Machine-learning estimates for materials that may not exist (not simulated directly)

ML-r²SCAN run on InSiPSe (space group P63mc), at 300 K finished: median lifetime (heat carriers) = 33.3 ps
ML-r²SCAN+U run on (01-12)-oriented barium copper niobate surface (space group P-3m1) finished: estimated gap at face = 0.92 eV